# ML estimates

formula & space group & system & functional & remark & result \\
\hline
K$_{5}$Bi$_{4}$RhSe$_{2}$S$_{8}$ & R$\bar{3}$m, no. 166 & - & ML-r2SCAN and r2SCAN+rVV10 & - & high-frequency relative permittivity 7.7 \\
Pnma Ca$_{2}$Si (001) with a P4$_{2}$/mnm Ti$_{2}$N (111) overlayer & - & - & ML-r2SCAN+rVV10 with HSE06 band edges & this method failed a lab check & E$_{c}$ − E$_{F}$ at the interface 0.4 eV \\
La$_{3}$MgPt & C2/m, no. 12 & - & ML-r2SCAN meta-GGA & - & plasma frequency 2.2 eV \\
TiMo3Si8 & Cm & - & ML-r2SCAN, quasi-harmonic to first order & - & direction-averaged linear expansion coefficient α$_{L}$(300 K) computed with the r2SCAN functional 7 ppm/°C \\
a-ZrO$_{2}$ with a crystalline Hf$_{3}$PdC$_{4}$ metal gate, with 7 interfacial O atoms per nm² & - & - & ML-r2SCAN meta-GGA & a learned potential made the glass & work of separation W$_{sep}$ without relaxation 3.2 J/m^2 \\
Fe$_{2}$Al$_{3}$Si(211) slab & Fd$\bar{3}$m, no. 227 & - & ML-r2SCAN meta-GGA & - & E$_{ad}$ of O using r²SCAN -2.0 eV \\
P$\bar{4}$m2 Si$_{3}$Ge (112) [diamond structure (110)] with a Fm$\bar{3}$m ZrN (100) overlayer & - & - & ML-r2SCAN+rVV10 with HSE06 band edges & this method failed a lab check & E$_{c}$ − E$_{F}$ at the interface 0.8 eV \\
I4/mcm CuAl2(101) on Pnma LaYO3(001) & - & - & ML-r2SCAN+rVV10 with HSE06 band edges & this method failed a lab check & E$_{c}$ − E$_{F}$ at the interface 2.4 eV \\
Na$_{3}$Hf$_{3}$NbSi$_{2}$O$_{14}$ & P$\bar{1}$, no. 2 & - & ML-r2SCAN+U & - & compression modulus 110 GPa \\
Cs$_{4}$IrH$_{6}$ & R$\bar{3}$c, no. 167 & - & ML-r2SCAN meta-GGA & - & shear elastic modulus 6 GPa \\
Co$_{3}$Be$_{5}$B(11$\bar{2}$1) slab & P$\bar{6}$2m, no. 189 & - & ML-r2SCAN meta-GGA & - & surface energy 2.4 J/m^2 \\
WC & Immm & (110) surface & ML-DFT (PBEsol) & - & work function φ 4.7 eV \\
Y$_{3}$GeMo$_{2}$(010) slab & Pmmn, no. 59 & - & ML-r2SCAN+rVV10 & - & surface energy 1.1 J/m^2 \\
amorphous Ir57Zr27Al16 oxide & - & - & ML-r2SCAN+rVV10 & a learned potential made the glass & ρ 7.1 g cm⁻³ \\
BiPt on amorphous HfO2 & - & - & ML-r2SCAN meta-GGA & a learned potential made the glass & work of separation W$_{sep}$ without relaxation 0.2 J/m^2 \\
VNiAs & Pnma & - & ML-r2SCAN meta-GGA & - & plasma frequency 1.1 eV \\